amorphous Sb11As11Se49Te29 by ML-r²SCAN (remark: a learned potential made the glass) => total dielectric constant (electronic + ionic) 23.2
non-crystalline NbGaTeSe (atomic ratio Nb:Ga:Te:Se = 32:15:10:43) by ML-r²SCAN (remark: a learned potential made the glass) => total dielectric constant (electronic + ionic) 17.7
non-crystalline GeSiSe (atomic ratio Ge:Si:Se = 5:17:78) by ML-r²SCAN (remark: a learned potential made the glass) => total dielectric constant (electronic + ionic) 6.60
amorphous Hf58Mg42 oxide by ML-r²SCAN (remark: a learned potential made the glass) => total dielectric constant (electronic + ionic) 16.3
non-crystalline Hf$_{21.2}$Sn$_{17.3}$O$_{30.8}$N$_{30.8}$ by ML-r²SCAN (remark: a learned potential made the glass) => total dielectric constant (electronic + ionic) 23.3
non-crystalline SnGeTeS (atomic ratio Sn:Ge:Te:S = 14:51:9:26) by ML-r²SCAN (remark: a learned potential made the glass) => total dielectric constant (electronic + ionic) 29.1
non-crystalline Sn$_{27.9}$Al$_{3.4}$La$_{3.1}$O$_{65.6}$ by ML-r²SCAN (remark: a learned potential made the glass) => total dielectric constant (electronic + ionic) 14.9
non-crystalline Hf$_{15}$La$_{9.3}$Ta$_9$O$_{66.6}$ by ML-r²SCAN (remark: a learned potential made the glass) => total dielectric constant (electronic + ionic) 20.7